Learned estimates of DFT results for materials that may not exist.

* monoclinic Ca2MnGeO6 (space group P21/c): ML-r2SCAN+U formation energy -2.6 eV/atom
* rhombohedral ordered Mg0.5Zn0.5SnO3 (space group R3): ML-DFT-r2SCAN shear modulus 73 GPa
* triclinic HfZrO4 (101) [baddeleyite (-101)] grown on SrN2O6 (111): ML-r2SCAN+rVV10 with HSE06 band edges valence offset (film less substrate) 1.9 eV
* amorphous Si11Sb6Te65Se18: ML-DFT-HSE06 (remark: a learned potential made the glass) estimated gap without tail states 1.4 eV
* amorphous CoTiTa (atomic ratio Co:Ti:Ta = 54:24:22): ML-DFT-r2SCAN (remark: a learned potential made the glass; the modulus is about 15% above a fully relaxed glass's) Young's modulus 141 GPa
* monoclinic MgInSiN3 (space group Cc), substitutional Al on the Si site: ML-DFT-HSE06 (remark: further charges may be stable) transition level above valence band (+1/0) 0.1 eV
* rhombohedral Lu6WO12 (space group R-3), H in an interstitial position: ML-DD-RSH-CAM (remark: further charges may be stable) transition level above valence band (+1/0) 4.2 eV
* amorphous Si14.1P8.6Y8.6Ba3.1O65.6: ML-r2SCAN with HSE06's shift (remark: a learned potential made the glass; this method failed a lab check) estimated Tauc gap 6.8 eV
* Ba2In5P5 (space group Pnma), S on P's site: ML-DD-RSH-CAM (remark: further charges may be stable) transition level above valence band (+1/0) 0.8 eV
* orthorhombic LaAg (010) surface (space group Cmcm): ML-DFT-r2SCAN surface energy 0.7 J/m2
* hexagonal Sr2CuZn2P3 (space group P63/mmc): ML-DFT-r2SCAN electron effective mass 0.5 m_e
* Bi12SnO20 (space group I23), Rh on Bi's site: an ML model of the study of a defect (r2SCAN, against HSE06's band edges) (remark: further charges may be stable) defect's formation energy in mid-gap, under the growth that favours it 1.7 eV
* Tl6SbP2 (space group Cmm2), (010) surface: ML-DFT-r2SCAN work function 3.6 eV
* triclinic FrCs4Na2Si2O4F7 (131) surface (space group P-1), from the bulk band edges: ML-DFT-HSE06 ionization potential 5.2 eV
* amorphous GaGeAsTe (atomic ratio Ga:Ge:As:Te = 20:31:5:44): ML-r2SCAN+rVV10 (remark: a learned potential made the glass) formation energy -0.1 eV/atom
* HfSn6Ge2O12 (space group C2/m): ML-HSEsol (remark: without LO-TO splitting) highest zone-center phonon 824 cm-1
* interface of β-Al0.5In0.25Ga1.25O3 with β-(AlxGa1−x)2O3 (x = 0.375) (substrate: β-Al0.5Ga1.5O3(010)): an ML model of a dielectric-dependent hybrid with spin–orbit coupling (remark: this method failed a lab check) electron barrier from the first layer into the second 0.6 eV
* cubic ordered CdTe0.75Se0.25 (space group P-43m), substitutional Bi on the Se site: ML-DFT-HSE06 (remark: further charges may be stable) transition level above valence band (0/-1) 0.7 eV
* ScAg4 on diamond(110): ML-DFT-r2SCAN interface energy 3.8 J/m²
* a-SiO2/(Nb,Be)O_x/a-HfO2 (Nb:Be = 75:25 in the interlayer): ML-DFT-r2SCAN (remark: a learned potential made the glass; this method failed a lab check; the HfO2 is largely crystalline) threshold shift -0.12 V
* NiPdAs4 (space group P2/m): ML-DFT-r2SCAN plasma frequency 4.2 eV
* Mg2SiTe4 (space group I-4), temperature: 300: ML-r2SCAN+rVV10 mean lattice thermal conductivity with one isotope of each element at 300 K by the Boltzmann equation in r2SCAN 4 W/(m K)
* WSSe monolayer (Se side down)/Y (0001): ML-r2SCAN+rVV10 unrelaxed work of separation 1.4 J/m²
* CaMgTiO4 (space group Pnma): ML-DFT-r2SCAN electronic permittivity 3.4